Approximate values from a learned model for possibly hypothetical materials (not first-principles results)

With ML-DFT (LDA), we obtain for Ni4BP7 [R3] an E$_{form}$ of -0.40 eV/atom.
Calculations on Sn$_{4}$CsSe$_{5}$ [No. 87] with ML-DFT (r2SCAN) yield an E$_{form}$ of -0.58 eV/atom.